Machine-learning estimates, not calculations

The lithium–nitrogen complex (Li_Ga–N_i) in GaN (gallium nitride) was studied in ML-HSE06, where its binding energy (> 0 is attractive) for neutral pair from neutral constituents equals 4.07 eV.
Within ML-estimated HSE06, Sr on Zr's site next to interstitial Zr in monoclinic ZrO2 [P21/c] is found to have a binding energy (> 0 is attractive) for neutral pair from neutral constituents of 7.45 eV.